compound & space group & case & theory & remark & result \\
\hline
In4GeS4 & Pa-3 & Te on S's site & an ML model of the study of a defect (r²SCAN, against HSE06's band edges) & further charges may be stable & energy of formation of the defect with the Fermi energy at the gap centre, in the growth limit that favours it 0.17 eV \\
CsGeI2Br & Cm & (001) surface, from the bulk band edges & ML-r²SCAN+rVV10 & - & VBM depth below vacuum 4.45 eV \\
B3PS3 & C2221 & - & ML-r²SCAN & - & shear elastic modulus 91 GPa \\
SrAlTaO5 & C2/c & (10-2) surface & ML-r²SCAN & - & surface energy 1.23 J m-2 \\
amorphous Ge35Sb8Co12Te45 & - & - & ML-r²SCAN & a learned potential made the glass & static relative permittivity 29.7 \\
C6H4BaN2O5 & P-1 & (001) face, from the bulk band edges & ML-r²SCAN+rVV10 & - & VBM depth below vacuum 6.26 eV \\
Ca2NbN3 & C2/c & (20-1) face & ML-r²SCAN & - & VBM depth below vacuum 3.66 eV \\
HgBa2O3 & R-3m & native O interstitial & ML-HSE06 & further charges may be stable & (+/0) charge transition level above the VBM 0.45 eV \\
WB2/c-BN (110) stack & - & - & ML-r²SCAN & - & interfacial energy σ 4.21 J m-2 \\
NiBiW2O8 & P21 & - & ML-r²SCAN+U & - & bulk modulus B 120 GPa \\
CsTmS2 & Aea2 & - & ML-r²SCAN & - & r2SCAN electronic dielectric constant 4.59 \\
CrTa deposited on a-SiO2 & - & - & ML-r²SCAN & a learned potential made the glass; this method failed a lab check & effective metal work function 4.02 eV \\
AcHo6TlH24S24 & Pmn21 & - & ML-r²SCAN & 4f levels left out & predicted bandgap energy 1.94 eV \\
NaZn2 & Fd-3m & - & ML-r²SCAN & - & electrical resistivity at 300 K 11.6 micro-ohm cm \\
SrGa2SeS3 & Fddd & - & ML-r²SCAN & without LO-TO splitting & highest optical phonon frequency at Γ 389 1/cm \\
amorphous Si52Mg40Ta8 oxynitride with 39% N & - & - & ML-HSE06 & a learned potential made the glass & predicted bandgap energy with band tails included 4.00 eV \\